Estimates, from a fitted model

Columns: ML-estimated fusion temperature [K]; ML-estimated bulk modulus K [GPa]; ML-estimated atomic volume [Å³]; ML-estimated Debye θ [kelvins]; ML-estimated thermal conductivity k [W/mK]
ScCd₂ | 1304, 72, 21, 260, 32.0
Si2Ru | 1839, 199, 13.8, 600, 16.8
Sr₆Zr₂Si₅ | 1584, 47.6, 28, 280, 1.90
Yb₂Ni (Pnma, No. 62) | 899, 42.1, 25, 160, 3.30
KSrF3 | 1372, 43.7, 18.8, 340, 3.16
Ho₂Pt (I4/mcm, No. 140) | 1787, 85, 24, 190, 5.8
Eu₃Hg₃Ge₃TeO₁₅ | 1380, 107, 14.4, 290, 1.89
Rb3ZnBr5 | 785, 12.3, 36, 130, 0.65
Cs₂LiBr₃ | 780, 16.0, 35, 150, 0.54
Rb₃MnF₅ | 1025, 37.7, 19.1, 270, 1.35
Zn₃Bi₂Se₂ | 1003, 48.4, 26, 190, 1.34
Cu₄S₃ | 1084, 87, 16.0, 280, 2.40
Gd₆Os₂Cd | 1318, 62, 26, 190, 4.68
TaMn5 | 1665, 147, 13.0, 400, 9.9
GdAl | 1540, 60, 24, 280, 10.5
Cd₁₃Tl (Fm3̄c, No. 226) | 560, 48.2, 22, 170, 39.5
R-3m Tm2Cd17 | 914, 61, 22, 210, 33.5
EuCdSiS₄ (Ama2, No. 40) | 1343, 46.4, 23, 250, 1.36
La₆W₈O₃₃ | 1463, 67, 14.7, 280, 2.13
Lu₂CdTeO₆ | 1637, 104, 13.9, 310, 1.39
IF | 352, 11.7, 25, 140, 1.21
FeSBr | 908, 21.6, 22, 210, 4.67
Ce5Si4 | 1595, 61, 26, 250, 1.44
Li2MgSi5O12 | 1400, 89, 11.8, 640, 2.87
EuAl₃ | 1407, 60, 21, 340, 15.6
Sb₂Rh₃Te₂ | 1323, 102, 21, 240, 9.4
Rb₂Gd₆C₃I₆Cl₂ | 1253, 28.6, 30, 170, 0.94
MoI₂O₆ | 764, 36.4, 15.6, 240, 2.12
Ce₂Pr | 947, 23.7, 34, 140, 7.6
Pd₀.₉₃Se₀.₀₇ | 1528, 181, 14.9, 250, 25.6
B₃AgTe₅ | 1003, 40.4, 23, 200, 2.82
Ag₂CdSiSe₄ | 1115, 52, 25, 180, 0.430